# ML estimates for materials that may not exist

We ran ML-HSE06 with spin–orbit coupling on the In₀.₁₈₇₅Al₀.₈₁₂₅As₀.₆₈₇₅P₀.₃₁₂₅–Al₀.₅In₀.₅P heterointerface grown on GaAs(001) (remark: this method failed a lab check) and found that its valence band offset ΔEv (positive if lower in In₀.₅Al₀.₅P) is 0.24 eV. When ML ZrNCl contacted by Sn(100) is calculated with ML-r²SCAN+rVV10 with HSE06 band edges (remark: this method failed a lab check), the barrier height ΦBn is 0.19 eV. When the (113) Sr₂Nb₈O₁₅ surface (C2/c, No. 15) is calculated with ML-r²SCAN, the surface energy γ is 1.23 J/m2. When amorphous Si94Ca6 oxynitride with 81% N is calculated with ML-r²SCAN+rVV10 (remark: a learned potential made the glass), the ΔE_form is -1.41 eV per atom.